Learned estimates of DFT results for materials that may not exist (not simulated directly)

ML-DFT-r2SCAN run on Na4Ca2Ge3O8 [P-3m1] finished: mean lattice thermal conductivity with one isotope of each element at 300 K by the Boltzmann equation in r2SCAN = 4.3 W/(m K)
ML-DFT-r2SCAN run on FrGaS2 [C2/c] finished: mean lattice thermal conductivity with one isotope of each element at 300 K by the Boltzmann equation in r2SCAN = 1.21 W/(m K)
ML-r2SCAN+U run on monoclinic NbTi4SbO13 [P2/m], evaluated at temperature T = 300 K finished: isotopically pure lattice thermal conductivity = 5.2 W/(m K)
ML-r2SCAN+U run on monoclinic Cu3Ti5YSr4O19 [C2/m], evaluated at temperature T = 300 K finished: isotopically pure lattice thermal conductivity = 2.79 W/(m K)
ML-DFT-r2SCAN run on monoclinic InCdBO4 [P2_1], temperature: 300 finished: mean lattice thermal conductivity with one isotope of each element at 300 K by the Boltzmann equation in r2SCAN = 4.0 W/(m K)
ML-DFT-r2SCAN run on LuNb3O6 [P63/mcm], at 300 K finished: isotopically pure lattice thermal conductivity = 26.5 W/(m K)
ML-DFT-r2SCAN run on rhombohedral copper thallium fluoride CuTlF6 [R-3], evaluated at temperature T = 300 K finished: isotopically pure lattice thermal conductivity = 3.9 W/(m K)
ML-DFT-r2SCAN run on cubic ruthenium sulfide RuS2 [Pa-3], temperature: 300 finished: mean lattice thermal conductivity with one isotope of each element at 300 K by the Boltzmann equation in r2SCAN = 35 W/(m K)
ML-r2SCAN+U run on Ba2MnRuO6 [C2221], at 300 K finished: isotopically pure lattice thermal conductivity = 3.08 W/(m K)
ML-DFT-r2SCAN run on rhombohedral barium niobium oxide BaNb2O6 [R3m] finished: mean lattice thermal conductivity with one isotope of each element at 300 K by the Boltzmann equation in r2SCAN = 2.44 W/(m K)
ML-DFT-r2SCAN run on Cu2MnAlO4 [P-3m1] finished: mean lattice thermal conductivity with one isotope of each element at 300 K by the Boltzmann equation in r2SCAN = 36 W/(m K)
ML-DFT-r2SCAN run on SmCrO4F [P21/c], at 300 K finished: isotopically pure lattice thermal conductivity = 1.91 W/(m K)
ML-r2SCAN+rVV10 run on tetragonal silver cadmium titanium telluride Ag2CdTiTe4 [I-4], temperature: 300 finished: mean lattice thermal conductivity with one isotope of each element at 300 K by the Boltzmann equation in r2SCAN = 0.66 W/(m K)
ML-DFT-r2SCAN run on tetragonal Mg3Sr2Ca2Tl2Ge4Se16 [I-42d], temperature: 300 finished: mean lattice thermal conductivity with one isotope of each element at 300 K by the Boltzmann equation in r2SCAN = 0.33 W/(m K)
ML-DFT-r2SCAN run on monoclinic calcium tantalum nitride CaTaN3 [Cm], evaluated at temperature T = 300 K finished: isotopically pure lattice thermal conductivity = 8.3 W/(m K)
ML-r2SCAN+rVV10 run on Cs3Cd2VSe6 [C2/c], at 300 K finished: isotopically pure lattice thermal conductivity = 0.283 W/(m K)